ML estimates for known or invented materials (not calculations)

formula, space group, system, functional, result
LiCu2ScS4, I-42m, at 300 K, ML-r²SCAN, lattice thermal diffusivity 2.14 mm²/s
cubic BaNbO3(100)/hexagonal C(0001), -, -, ML-r²SCAN+rVV10, contact potential difference Φ(film) − Φ(substrate) -2.06 eV
K4Sn3Se8, Ccce, -, ML-r²SCAN+rVV10, net magnetic moment μ 0.000 μ_B/atom
Hf5Pd9P7, Amm2, -, ML-r²SCAN, reflectance at 650 nm 49.4 %
tetragonal Cs5MgNb5OsO19, I4, -, ML-r²SCAN, Pugh's ductility index (B/G) 1.78
orthorhombic BiAlO3 (bismuth aluminum oxide), Pna2_1, "(110) surface plane, from the bulk band edges", ML-HSE, conduction band minimum below the vacuum level 2.35 eV
monoclinic Rb6MgInTc3Br18F3, P2/c, -, ML-r²SCAN+rVV10, E_coh 3.31 eV/atom
tetragonal Zn-Mn-Al compound ZnMnAl, I4mm, -, ML-r²SCAN, reflectance at 633 nm 57.7 %
C18H18ClGa3O4, P1, -, ML-HSE, predicted Eg^SOC 4.49 eV
rhombohedral Ca-Au-In compound Ca3Au4In, R-3m, -, ML-r²SCAN, predicted Eg^SOC 0.00 eV
rhombohedral Ta-Ga-Pt compound Ta2Ga3Pt, R-3m, -, ML-r²SCAN, universal anisotropy 0.054
orthorhombic Al5P3S3, Pmm2, -, ML-r²SCAN, absolute hydrostatic piezoelectric constant dh 0.45 pC/N